These calculated values have been blurred a little, so none is exact

approximate HSE06 run on AlAs [F-43m], Sb_As–V_As complex with charge +1, zinc-blende (remark: The lowest form's or the saddle's largest moves, in the smaller cell and then in HSE06, add up to over 0.8 Å, so HSE06's value is less sure) finished: kinetic barrier to long-range diffusion (in all three dimensions) = 2.56 eV
approximate HSE06 run on Hf0.5Zr0.5O2 in hafnia's polar orthorhombic form, with Hf and Zr in alternate (001) planes, Ga in place of one Hf atom paired with Sr on the Hf site (remark: the host may rearrange around Ga_Hf–Sr_Hf(0); the host may rearrange around Ga_Hf–Sr_Hf(-1)) finished: E(0/-1) − E_VBM = 0.7 eV
approximate HSE06 run on MgO [Fm-3m], S atom at an interstitial site with charge 0, rock-salt finished: activation energy for migration (in all three dimensions) = 1.28 eV
approximate HSE06 run on α-quartz SiO2 [P3221], nearest-neighbour configuration of C occupying one O site and the Cu interstitial finished: defect-pair binding energy for C_O(-2) + Cu_i(+1) → C_O–Cu_i(-1) = 3.24 eV
approximate HSE06 run on alpha-Al2O3 [R-3c], Hf on Al's site next to N on O's site finished: 0/-1 level, VBM-referenced = 7.09 eV
approximate HSE06 run on 4H-SiC, nearest-neighbor pair of a V_C vacancy and substitutional Cl on the C sublattice (remark: Cl_C–v_C(0) has rearranged away from the named sites) finished: binding energy for all-neutral constituents = 3.52 eV
approximate HSE06 run on β-Ga2O3, one O atom in an interstitial position immediately neighbouring O at an interstitial site finished: E_C − ε(+2/0) = 2.46 eV
approximate HSE06 run on bixbyite Y2O3, Ge on Y's site next to N on O's site (remark: Ge_Y–N_O(+5) may not be converged) finished: +5/+4 thermodynamic level (from VBM) = 0.97 eV
approximate HSE06 run on diamond-cubic Ge [Fd-3m], nearest-neighbor pair of a S atom occupying a Ge site and substitutional Ga on the Ge sublattice finished: charge-neutral pair binding energy = 1.09 eV
approximate HSE06 run on wurtzite GaN, substitutional C on the Ga site and the N interstitial side by side finished: fixed-charge binding energy for C_Ga(+1) + N_i(+1) → C_Ga–N_i(+2) = 1.85 eV
approximate HSE06 run on zinc-blende GaAs, nearest-neighbour pair of B at a site normally held by Ga and one As atom in place of a host Ga atom finished: transition level for +2/+1 relative to the VBM = 0.63 eV
approximate HSE06 run on orthorhombic YF3, interstitial Ge atoms [+4] finished: diffusion barrier (along [0 1 0]) = 1.57 eV